Estimated by a model fitted to DFT

Hf0.5Zr0.5O2 in hafnia's polar orthorhombic form, with Hf and Zr in alternate (001) planes, Ag_Hf-Mg_Hf complex | ML-estimated HSE06 (remark: shallow levels aren't counted) | -2/-3 thermodynamic level below the CBM: 4.03 eV
zinc-blende GaAs, Cu_Ga-Ti_Ga complex | ML-predicted HSE06 (remark: shallow levels aren't counted) | charge transition level (-1/-2) below the conduction band minimum: 0.11 eV
zinc-blende ZnS, complex of Be on the Zn site and Si substituting for Zn | ML-estimated HSE06 (remark: shallow levels aren't counted) | CBM-referenced depth of ε(+2/0): 0.96 eV
bulk 2H-WS2, Ca-on-W substitution in the first coordination shell of Sc occupying one W site | ML-predicted HSE06 (remark: shallow levels aren't counted) | distance of the 0/-1 level below the conduction band: 1.35 eV
c-BN, complex of a beryllium atom occupying a boron site and a hafnium atom occupying a boron site | ML-predicted HSE06 (remark: shallow levels aren't counted) | E_C − ε(0/-1): 0.16 eV
wurtzite GaN in P63mc, Sn_Ga-Ta_Ga complex | ML-predicted HSE06 (remark: shallow levels aren't counted) | +2/+1 transition level relative to the CBM (downward): 0.74 eV
hafnon, HfSiO4, In on Si's site next to La on Si's site | ML-predicted HSE06 (remark: shallow levels aren't counted) | E_C − ε(+1/0): 6.49 eV
SiGe, ordered as zinc blende (the real alloy is random), V_Si defect with a single Al atom replacing Ge as its nearest neighbour | estimated HSE06 (remark: shallow levels aren't counted) | transition level below conduction band (+1/0): 1 eV
hexagonal La2O3, Al_La-Ga_O complex | ML-predicted HSE06 (remark: shallow levels aren't counted) | E_C − ε(+1/0): 2.14 eV
monoclinic HfO2, nearest-neighbour configuration of the Be_i defect and one Sc atom in place of a host Hf atom | ML-HSE06 (remark: shallow levels aren't counted) | +2/+1 transition level relative to the CBM (downward): 5.63 eV
zircon-type ZrSiO4, complex of substitutional Mg on the Si sublattice and a Si atom occupying a Zr site | estimated HSE06 (remark: shallow levels aren't counted) | CBM-referenced depth of ε(+1/0): 5.57 eV
diamond (C), Ga_C-H_i complex | estimated HSE06 (remark: shallow levels aren't counted) | charge transition level (-1/-2) below the conduction band minimum: 0.36 eV
β-Ga2O3, first-neighbour pair formed by a single C atom replacing Ga and the C_i defect | ML-estimated HSE06 (remark: shallow levels aren't counted) | distance of the +3/+2 level below the conduction band: 2.02 eV
tetragonal rutile SnO2, Ba_Sn substitution next to a Nb_Sn substitution | surrogate HSE06 (remark: shallow levels aren't counted) | energy of the +2/+1 transition below the conduction band bottom: 2.71 eV
rutile GeO2, In on the Ge sublattice with the S-on-O substitution as its nearest neighbour | ML-HSE06 (remark: shallow levels aren't counted) | CBM-referenced depth of ε(+1/0): 2.48 eV
α-quartz SiO2 in P3221, 1NN complex of a single Y atom replacing Si with one O atom in an interstitial position | ML-predicted HSE06 (remark: shallow levels aren't counted) | energy of the +2/+1 transition below the conduction band bottom: 7.09 eV
monoclinic ZrO2, N_i defect next to the Cl_O substitutional defect | ML-predicted HSE06 (remark: shallow levels aren't counted) | transition level below conduction band (+3/+2): 3.45 eV
bulk 2H-MoS2, Ge on Mo's site next to a vacancy of S | ML-estimated HSE06 (remark: shallow levels aren't counted) | charge transition level (-1/-2) below the conduction band minimum: 0.56 eV
cubic In2O3, nearest-neighbor pair of interstitial Li and a Be atom occupying an In site | ML-predicted HSE06 (remark: shallow levels aren't counted) | transition level below conduction band (+1/0): 1.87 eV
4H-SiC, Cl on C's site next to S on C's site | ML-predicted HSE06 (remark: shallow levels aren't counted) | +4/+3 transition level relative to the CBM (downward): 2.06 eV
wurtzite BeO, one Mo atom in place of a host Be atom and the Mg-on-Be substitution side by side | surrogate HSE06 (remark: shallow levels aren't counted) | transition level below conduction band (+1/0): 4.2 eV
diamond-cubic Ge in Fd-3m, interstitial hydrogen beside a molybdenum atom occupying a germanium site | estimated HSE06 (remark: shallow levels aren't counted) | +1/-1 thermodynamic level below the CBM: 0.09 eV
β-silicon nitride, scandium-for-silicon substitution neighboring vanadium in an interstitial position | ML-HSE06 (remark: shallow levels aren't counted) | donor level (+1/0) below E$_{c}$: 2.92 eV
α-Al₂O₃ in R3̄c, rhombohedral, pair made of the vanadium interstitial and Zr replacing Al | estimated hybrid DFT (HSE06) (remark: shallow levels aren't counted) | Ec − ε(2+/+): 3.04 eV
fluorite CeO2, B on the Ce site next to substitutional Se on the O sublattice | ML-estimated HSE06 (remark: shallow levels aren't counted) | distance of the +7/+5 level below the conduction band: 3.14 eV
rock-salt MgO, first-neighbour pair formed by Ga at a site normally held by Mg and substitutional Ag on the Mg site | ML-HSE06 (remark: shallow levels aren't counted) | energy of the 0/-2 transition below the conduction band bottom: 0.5 eV
diamond cubic Si in Fd-3m, 1NN complex of the Fe interstitial with Ni at an interstitial site | ML-predicted HSE06 (remark: shallow levels aren't counted) | charge transition level (+1/0) below the conduction band minimum: 0.4 eV
crystalline InGaZnO4, with Ga and Zn ordered in rows, substitutional lanthanum on the indium sublattice paired with a tungsten atom occupying a gallium site | surrogate HSE06 (remark: shallow levels aren't counted) | +2/+1 transition level relative to the CBM (downward): 0.42 eV
zinc-blende GaP, complex of a W atom occupying a Ga site and a vacancy on the Ga site | ML-HSE06 (remark: shallow levels aren't counted) | E_C − ε(0/-1): 1.69 eV